Task: estimate the ML-HSE06 hybrid DFT result for orthorhombic BiAlP2S6 (space group Fdd2, no. 43).
Answer: estimated least direct gap 2.9 eV